Properties predicted by machine learning for known or invented materials (not first-principles results):

With ML-r²SCAN, we obtain for CaMg4S5 (R3m, no. 160) an effective mass of electrons of 0.39 mₑ.
Calculations on Fe2TlBaSe3S2 (P21/m, no. 11) with ML-r²SCAN yield an effective mass of electrons of 6.5 mₑ.